Predictions of a model fitted to DFT (not first-principles results):

When BaAl2O4 [Fd-3m] is calculated with ML-r2SCAN and HSE06, the static εr is 14.0. We ran ML-r2SCAN and HSE06 on Au2Bi2GeO6 [C2/m] and found that its static εr is 18.6. When Mn2Ti3S8 [C2/m] is calculated with ML-r2SCAN, the static εr is 48.8. When Ga2SbS4 [P4/nnc] is calculated with ML-r2SCAN and r2SCAN+rVV10, the static εr is 16.5. We ran ML-HSE06 on yttrium titanium tantalate (YTiTaO6) [Pban] and found that its static εr is 30.6. When Ba2PN3 [P-1] is calculated with ML-r2SCAN, the static εr is 20.5. We ran ML-r2SCAN+U, with HSE06's ε∞ on manganese uranate (MnUO4) [Imma] and found that its static εr is 16.7. We ran ML-r2SCAN and HSE06 on Ti4Ag2S5O5 [I222] and found that its static εr is 34.6. We ran ML-r2SCAN on Y9InGa2Se6O12 [P1] and found that its static εr is 17.7. When K2HgO2 [I4/mmm] is calculated with ML-r2SCAN, the static εr is 5.94. We ran ML-r2SCAN on Ca3OBr6 [P-3] and found that its static εr is 7.2. When SrNiC4O8 [R-3] is calculated with ML-r2SCAN and r2SCAN+rVV10, the static εr is 6.24. We ran ML-r2SCAN on Ca4PtO6 [R-3c] and found that its static εr is 15.0. When In2Si2Ge2O11 [C2/c] is calculated with ML-r2SCAN, the static εr is 8.7. When Ba4SeS3 [P2/m] is calculated with ML-r2SCAN+U and PBEsol+U, the static εr is 13.2. We ran ML-r2SCAN on Yb4Ti3O12 [P1] and found that its static εr is 28.6.